According to ML-r2SCAN+U, CaMnTi2O6 (space group No. 146) has a mean phonon frequency of 359 cm-1. According to ML-r2SCAN, ScRuZn2 (space group I4/mmm) has a net magnetic moment of 0.001 μB per atom. At the ML-r2SCAN level, Rb2Y2HfS6 (space group Pbca) shows a vibrational free energy (100 K) of 27.6 meV/atom. At the ML-r2SCAN level, SrPdGa6 (space group P4/mmm) shows an interband ε2 (0.75 eV) of 47.4. According to ML-r2SCAN, CuInSnSe4 (space group No. 74) has a predicted gap slope with log volume of -2.31 eV. According to ML-r2SCAN+rVV10, La6AgSb2P3 (space group No. 12) has a hydrostatic bulk modulus of 64 GPa. According to ML-r2SCAN, OSrPt2 (space group No. 187) has an interband ε2 (1 eV) of 13.3. According to ML-r2SCAN, La2Mn2Zn4Cu4Sb3Rh5 (space group No. 156) has a spin polarisation at Fermi level of 1 %. According to ML-r2SCAN, CoRu2Zn (space group No. 123) has a reflectance (633 nm) of 67.3 %. According to ML-r2SCAN+rVV10, CuAu(101) on a Pt2Si(100) substrate has a spacing of 2.13 Å. According to ML-r2SCAN, HoGaO3 (space group No. 62) (remark: 4f levels left out) has a predicted least direct gap slope with log volume of -11.09 eV. At the ML-r2SCAN level, Mg(GaH4)2 (space group No. 102) shows a distance to the next valence band of 0.020 eV.